Estimates, from a fitted model

# ML-estimated linear thermal expansion coefficient [10⁻⁶/K]; ML-estimated melting point [kelvins]
In6S8Yb, 14, 1222
Ca0.05Yb0.95, 26, 1021
Al5AgSe8, 9, 1405
Ga2SeB, 10, 982
Tl0.46Ca0.54CoO3, 11, 1385
Ag0.5Os0.5, 9, 1714
Ga4Nd6PbS28Sn6, 12, 1266
Ba3(PS4)2, 16, 1395